README: all listed values are machine-learned estimates of what the stated method would give and should not be cited as calculations or measurements. Some random noise has been added.

Density functional theory with ML-DFT-r2SCAN puts the dopant segregation energy (positive if the dopant prefers the semiconductor interior to every interface site) for the Ca/Si (001) interface with a single Pt interstitial (remark: an idealized interface) at -3.2 eV.
For the dopant segregation energy of Al occupying one Si site at the interface of Si (001) with an overlayer of VRh (remark: an idealized interface), ML-DFT-r2SCAN yields -2.05 eV.
Applied to Re (0001) on YVO4 (100) (zircon structure) with 13.5 atoms/nm² of F trapped beneath the film (remark: not checked against measurements), ML-DFT-r2SCAN gives the interfacial work of separation as 0.1 J/m².
ML-DFT-HSE06 predicts the binding energy (positive if they attract) (between neutral defects) for the Br_O–Cd_Zr center in zircon-type ZrSiO4 to be about 6.2 eV.
We consider one H atom in an interstitial position trapped by a vacancy with four Te on neighbouring lattice sites in Si-I, for which the ML-DFT-HSE06 capture energy (drop in energy on adding one neutral interstitial to the neutral cluster) is about 0.6 eV.
Going by ML-DFT-r2SCAN, the bulk-to-interface segregation energy for a single Se atom replacing Ge where Ni2Ge meets Ge (110) (remark: an idealized interface) should be -2.0 eV.
The ML-DFT-HSE06 binding energy of the complex for neutral defects (positive means attraction) for a complex of a substitutional aluminum impurity at the germanium site and a chromium interstitial defect (Al_Ge–Cr_i) in zinc blende SiGe (alloy with ordered site occupancy) is 1.2 eV.
Modelling a nearest-neighbor O_i–Cu_i pair in zircon-type hafnium silicate with ML-DFT-HSE06, one finds that the pairing energy (neutral defects, energy released on pairing) is 2.69 eV.
Modelling Mg occupying one Si site at the interface that Si (110) forms with Ni2Ge (remark: an idealized interface) with ML-DFT-r2SCAN, one finds that the dopant segregation energy is -3.2 eV.
Going by ML-DFT-r2SCAN, the dopant segregation energy (best interface site relative to the semiconductor interior, negative if the interface is preferred) for a single Zn interstitial at the buried interface of Ca-covered SiGe (110) (remark: an idealized interface) should be about -2.0 eV.
For the best-site segregation energy (interface minus semiconductor interior) of the O_i defect at the ZrGe/Si (001) interface (remark: an idealized interface), ML-DFT-r2SCAN yields about -0.6 eV.
We consider Ga on the Si sublattice at the Ni2B/Si (111) interface (remark: an idealized interface), for which the ML-DFT-r2SCAN segregation energy (minimum dopant energy over interface sites minus its energy within the semiconductor) is about -0.98 eV.
We consider C occupying one Si site at an interface site in the Ga/Si (001) stack (remark: an idealized interface), for which the ML-DFT-r2SCAN best-site segregation energy is -0.46 eV.
Turning to the CAl3V cluster in diamond-cubic Ge (Fd-3m) (remark: all defects neutral), the ML-DFT-HSE06 total binding energy amounts to 1.18 eV.
The table lists the ML-DFT-r2SCAN best-site segregation energy for an interface between Yb (fcc) and Ge (110) containing an extra Zr atom between lattice sites (remark: an idealized interface) as -2.11 eV.
[ML-DFT-r2SCAN] The relaxed work of separation (cost per unit area of detaching the film, with the impurity on the more favourable face) for the Os (0001)-on-CaF2 (111) (fluorite structure) interface carrying B at an areal density of 3.4 nm^-2 (remark: not checked against measurements) is 0.6 J/m².
The short answer is that the ML-DFT-r2SCAN interfacial segregation energy for an interstitial Fe atom at the TaSi2/SiGe (110) interface (remark: an idealized interface) is -2.8 eV.
If ML-DFT-HSE06 is used for Vac_S–Moᵢ in 2H-tungsten(IV) sulfide, the resulting Eb (positive if bound) for neutral defects is 2.18 eV.
